At the ML-HSE level, F_Te in Nb3Sb2Te5 (space group I-43m, no. 217) (remark: further charges may be stable) shows an E(+1/0) - E_VBM of 0.7 eV.
According to ML-r2SCAN+rVV10 with HSE06 band edges, Ca2N/ML GaS (remark: this method failed a lab check) has an n-type barrier height of 0.3 eV.
At the ML-r2SCAN on a learned potential's paths level, Ta migration by the vacancy mechanism in TaVGe2 (space group Pnnm) (path: the easiest) shows an activation energy for migration of 2.8 eV.
According to ML-r2SCAN+rVV10, a neutral Sc vacancy in Y2Sc3Sn2Se10 (space group Cmm2) (Sc-rich) has a formation energy E_f of 6.0 eV.
According to ML-r²SCAN, Mg3TeS2 (space group P4_2/mnm, no. 136) has an effective mass of holes of 1.1 m_0.
At the ML-r2SCAN+rVV10 level, Fm-3m PbS(110) on Fd-3m Ge(100), fit 4 (remark: this method failed a lab check) shows an ideal work of separation of 1.0 J/m^2.
According to ML-HSE06 + spin-orbit coupling, the interface of InAs0.9375P0.0625 with In0.25Ga0.75As0.4375Sb0.5625, strained to GaAs0.75Sb0.25 (001) (remark: this method failed a lab check) has a valence band discontinuity ΔEv (positive if higher in InAs0.9375P0.0625) of -0.5 eV.
At the ML-HSE06 + spin-orbit coupling level, the interface of In0.75Ga0.25As0.4375P0.5625 with AlAs, strained to GaAs (001) (remark: this method failed a lab check) shows a conduction band discontinuity ΔEc (positive if higher in AlAs) of 0.4 eV.
At the ML-r2SCAN+rVV10 level, NaDyO2 (space group C2/c, no. 15) shows an electron band mass of 0.5 m_0.
At the ML model of a dielectric-dependent hybrid + spin-orbit coupling level, the interface of SrHf0.5Sn0.5O3 with PbTiO3, strained to SrSnO3 (001) (remark: this method failed a lab check) shows a valence band discontinuity ΔEv (positive if higher in SrHf0.5Sn0.5O3) of -1.7 eV.
At the ML-r2SCAN+rVV10 level, a body-centered cubic Li(110)/cubic TaN(100) junction (remark: this method failed a lab check) shows an ideal work of separation of 1.7 J/m^2.
At the ML model of a dielectric-dependent hybrid + spin-orbit coupling level, the interface of YGaO3 with Ba0.5Pb0.5HfO3, strained to KTaO3 (001) (remark: this method failed a lab check) shows a valence band discontinuity ΔEv (positive if higher in YGaO3) of -0.6 eV.